Machine-learning estimates, not calculations

{"compound": "rocksalt TiC", "space_group": "No. 225", "system": "V_Ti-mediated Sr_Ti diffusion", "method": "surrogate r2SCAN meta-GGA", "migration barrier [eV]": 4.96}
{"compound": "CdTe", "space_group": "F-43m", "system": "Zr migration by the interstitial mechanism, zinc-blende, charge 0", "method": "surrogate HSE06 hybrid DFT", "migration barrier [eV]": 1.11}
{"compound": "GaN", "space_group": "P63mc", "system": "B migration by the interstitial mechanism, wurtzite, charge -1", "method": "estimated HSE06 hybrid DFT", "migration barrier [eV]": 1.82}
{"compound": "tetragonal ZrO2", "space_group": "No. 137", "system": "V_Zr-mediated Mn_Zr diffusion, 1- charge state", "method": "ML-predicted r2SCAN meta-GGA", "migration barrier [eV]": 3.28}
{"compound": "wurtzite BeO", "space_group": "No. 186", "system": "V_O-mediated F_O diffusion, 1+ charge state", "method": "ML-r2SCAN meta-GGA", "migration barrier [eV]": 4.76}
{"compound": "Si", "space_group": "Fd-3m", "system": "N migration by the vacancy mechanism, diamond-cubic, on Si's site, paired with a vacancy of Si, charge -2", "method": "ML-predicted r2SCAN meta-GGA", "migration barrier [eV]": 2.7}
{"compound": "cuprite Cu2O", "space_group": "No. 224", "system": "Ta_i diffusion, 4+ charge state", "method": "ML-r2SCAN meta-GGA", "migration barrier [eV]": 0.95}
{"compound": "zincblende GaP", "space_group": "No. 216", "system": "Br_i diffusion, 1- charge state", "method": "estimated HSE06 hybrid DFT", "migration barrier [eV]": 0.94}